Values estimated by a neural network for materials that may not exist (not calculations)

With ML-r2SCAN+rVV10 with HSE06 band edges, we obtain for rhombohedral NaTmS2(0001) deposited on orthorhombic Bi2GeO5(110) (remark: 4f levels left out) a valence band offset (NaTmS2 relative to Bi2GeO5) of 1.16 eV.
Calculations on amorphous Y2O3–Ta2O5 (85 mol% Y2O3, 15 mol% Ta2O5) with ML-r2SCAN+rVV10 (remark: a learned potential made the glass) yield a per-atom formation energy of -3.72 eV per atom.
Calculations on the (103) facet of tetragonal Ag1 Al1 Ge1 S4 in #82 (from the bulk band edges) with ML-HSE06 hybrid DFT yield an IP of 7.23 eV.
With ML-r2SCAN meta-GGA, we obtain for V and Zr on each other's sites in YV2Zr in Pnma (charge: 0) a formation energy of a close antisite pair of 0.90 eV.
Calculations on amorphous HfO2–TeO2–Al2O3–La2O3 (57 mol% HfO2, 31.3 mol% TeO2, 8.4 mol% Al2O3, 3.4 mol% La2O3) with ML-r2SCAN+rVV10 (remark: a learned potential made the glass) yield a mass per unit volume of 7.10 g/cm³.
Calculations on the (100) surface of RaSrMgP2 in Cmc21 (from the bulk band edges) with ML-r2SCAN+rVV10 yield an IP of 3.63 eV.
With ML-r2SCAN+rVV10, we obtain for amorphous Ga19Y5Te39S37 (at.%) (remark: a learned potential made the glass) a per-atom formation energy of -0.41 eV per atom.
Calculations on Zr2Si/AlGaN2(0001) with ML-r2SCAN with HSE06 band edges (remark: this method failed a lab check) yield a Schottky barrier height for electrons of 0.76 eV.
Calculations on monoclinic Mn1 O8 S2 in #12 with ML-r2SCAN+rVV10 yield an effective hole mass of 8.3 m_e.
With ML-HSE06 hybrid DFT, we obtain for the (10-1) facet of monoclinic Cd1 Nb2 O10 P2 in #14 (from the bulk band edges) an IP of 5.96 eV.
Calculations on AgNbO3/Ba0.5Sr0.5Zr0.25Hf0.75O3 on GdScO3(001) with an ML model of a dielectric-dependent hybrid+SOC (remark: this method failed a lab check) yield a conduction band offset (Ba0.5Sr0.5Zr0.25Hf0.75O3 relative to AgNbO3) of 2.45 eV.
With ML-r2SCAN meta-GGA, we obtain for tetragonal Bi1 P2 Zr5 in #140 a B0 of 131 GPa.
With ML-HSE06 hybrid DFT, we obtain for tetragonal Ca1 Ge3 Rh1 in #107 a predicted VBM–CBM gap of 0.00 eV.
With ML-r2SCAN+rVV10 with HSE06 band edges, we obtain for I4/mmm Pt2Si(112) on F-43m GaAs(100) (remark: this method failed a lab check) a Schottky barrier height for electrons of 0.92 eV.
With ML-r2SCAN+rVV10 with HSE06 band edges, we obtain for α-NdB3O6(10-1) deposited on tetragonal BaTiO3(110) (remark: 4f levels left out) a valence band offset (NdB3O6 relative to BaTiO3) of -0.12 eV.
Calculations on a La-on-Sr substitution (LaSr) in orthorhombic Pb2 S2 Se1 Sr1 in #71 (growth conditions most conducive to defect formation) with ML-r2SCAN with HSE06 band edges (remark: further charges may be stable) yield a defect formation energy E^f for a mid-gap Fermi level of -0.21 eV.